These calculated values have been blurred a little, so none is exact

- 4H-silicon carbide, defect pair of a Si monovacancy and substitutional vanadium on the Si site: approximate HSE06 hybrid DFT (remark: vanadium_Si–v_Si can rearrange into a lower defect; v_Si can rearrange into a lower defect) complex binding energy ((vanadium_Si–V_Si)[3−] from vanadium_Si[−] + V_Si[2−], positive means attraction) 0.12 eV
- theta-Al2O3, Ga at a site normally held by Al directly beside a single Si atom replacing Al: approximate HSE06 complex binding energy with E_F at mid-gap -0.15 eV